# Output of a DFT surrogate (not calculations)

| Crystal | Functional | Remark | Unrelaxed work of separation [J/m²] |
|---|---|---|---|
| Tc3Mn on amorphous Al2O3 | ML-r2SCAN meta-GGA | a learned potential made the glass | 2.17 |
| Cd$_{3}$Hf gate electrode on amorphous SiO$_{2}$ | ML-r2SCAN meta-GGA | a learned potential made the glass | 0.29 |